amorphous Hf52Ta31Nb17 oxide | ML-r2SCAN with HSE06's shift (remark: a learned potential made the glass; this method failed a lab check) | predicted band gap energy by the Tauc method 4.5 eV
glassy Ba₀.₄₁Si₀.₃₆B₀.₂₃Ox | ML-r2SCAN with HSE06's shift (remark: a learned potential made the glass; this method failed a lab check) | predicted band gap energy by the Tauc method 6.1 eV
glassy Nb₀.₅₉Ti₀.₂₃Zr₀.₁W₀.₀₈Ox | ML-r2SCAN with HSE06's shift (remark: a learned potential made the glass; this method failed a lab check) | predicted band gap energy by the Tauc method 4.1 eV
glassy Ta₀.₈₂Al₀.₁₈Ox | ML-r2SCAN with HSE06's shift (remark: a learned potential made the glass; this method failed a lab check) | predicted band gap energy by the Tauc method 4.7 eV
amorphous Cr56Al44 oxynitride with 15% N | ML-r2SCAN with HSE06's shift (remark: a learned potential made the glass; this method failed a lab check) | predicted band gap energy by the Tauc method 3.7 eV
glassy silicon boron indium oxynitride (Si₀.₇B₀.₂In₀.₁O₀.₅₀₅N₀.₈₉₇) | ML-r2SCAN with HSE06's shift (remark: a learned potential made the glass; this method failed a lab check) | predicted band gap energy by the Tauc method 4.1 eV
glassy tantalum zirconium aluminum oxynitride (Ta₀.₄₉Zr₀.₃₁Al₀.₂O₁.₈₆₈N₀.₁₈₅) | ML-r2SCAN with HSE06's shift (remark: a learned potential made the glass; this method failed a lab check) | predicted band gap energy by the Tauc method 4.2 eV
glassy Se₀.₅₃S₀.₃₇Ge₀.₁ | ML-r2SCAN with HSE06's shift (remark: a learned potential made the glass; this method failed a lab check) | predicted band gap energy by the Tauc method 1.8 eV
glassy Si₀.₆₁La₀.₁₆Ca₀.₁₄Al₀.₀₉Ox | ML-r2SCAN with HSE06's shift (remark: a learned potential made the glass; this method failed a lab check) | predicted band gap energy by the Tauc method 6.6 eV
glassy In₀.₆W₀.₂₂Hf₀.₁₈Ox | ML-r2SCAN with HSE06's shift (remark: a learned potential made the glass; this method failed a lab check) | predicted band gap energy by the Tauc method 3.7 eV
glassy boron gallium oxynitride (B₀.₆₈Ga₀.₃₂O₀.₄₀₉N₀.₇₂₇) | ML-r2SCAN with HSE06's shift (remark: a learned potential made the glass; this method failed a lab check) | predicted band gap energy by the Tauc method 4.1 eV
glassy Ge₀.₅₅S₀.₃₄Ta₀.₁₁ | ML-r2SCAN with HSE06's shift (remark: a learned potential made the glass; this method failed a lab check) | predicted band gap energy by the Tauc method 0.8 eV
glassy Zn₀.₈₉Ti₀.₁₁Ox | ML-r2SCAN with HSE06's shift (remark: a learned potential made the glass; this method failed a lab check) | predicted band gap energy by the Tauc method 2.7 eV
glassy Ta₀.₄₆La₀.₄₄Y₀.₁Ox | ML-r2SCAN with HSE06's shift (remark: a learned potential made the glass; this method failed a lab check) | predicted band gap energy by the Tauc method 5.1 eV
amorphous Al54Ta46 oxynitride with 6% N | ML-r2SCAN with HSE06's shift (remark: a learned potential made the glass; this method failed a lab check) | predicted band gap energy by the Tauc method 4.5 eV
glassy Te₀.₄₅Sn₀.₂₈Se₀.₂₃Si₀.₀₄ | ML-r2SCAN with HSE06's shift (remark: a learned potential made the glass; this method failed a lab check) | predicted band gap energy by the Tauc method 0.5 eV
amorphous In17Zn15Te68 | ML-r2SCAN with HSE06's shift (remark: a learned potential made the glass; this method failed a lab check) | predicted band gap energy by the Tauc method 0.9 eV
glassy Hf₀.₇₁Al₀.₁₄Zr₀.₀₈Y₀.₀₇Ox | ML-r2SCAN with HSE06's shift (remark: a learned potential made the glass; this method failed a lab check) | predicted band gap energy by the Tauc method 5.5 eV
a-La₀.₇₈Sn₀.₂₂ | ML-r2SCAN with HSE06's shift (remark: a learned potential made the glass; this method failed a lab check) | predicted band gap energy by the Tauc method 2.2 eV
glassy Sb₀.₄₄Ge₀.₂₅Te₀.₁₆Se₀.₁₅ | ML-r2SCAN with HSE06's shift (remark: a learned potential made the glass; this method failed a lab check) | predicted band gap energy by the Tauc method 0.3 eV
glassy Se₀.₄₇Sn₀.₄₆Ga₀.₀₇ | ML-r2SCAN with HSE06's shift (remark: a learned potential made the glass; this method failed a lab check) | predicted band gap energy by the Tauc method 0.6 eV
glassy Ge₀.₄₅Se₀.₃₂Si₀.₁₇Ga₀.₀₆ | ML-r2SCAN with HSE06's shift (remark: a learned potential made the glass; this method failed a lab check) | predicted band gap energy by the Tauc method 0.8 eV
amorphous Ca92Hf8 oxide | ML-r2SCAN with HSE06's shift (remark: a learned potential made the glass; this method failed a lab check) | predicted band gap energy by the Tauc method 4.5 eV
glassy Te₀.₅₅Sb₀.₃₄Ge₀.₁₁ | ML-r2SCAN with HSE06's shift (remark: a learned potential made the glass; this method failed a lab check) | predicted band gap energy by the Tauc method 0.6 eV